Surrogate-model predictions (not calculations)

* NbRh4Pt4 in I4/mmm: ML-r²SCAN interband ε2 at 1.25 eV 52
* monoclinic BaSe2 in C2/c, H_i, in the growth environment that most promotes this defect: ML-r2SCAN+rVV10 with HSE06 band edges (remark: further charges may be stable) formation energy (charge +1, Fermi level at VBM) 0.6 eV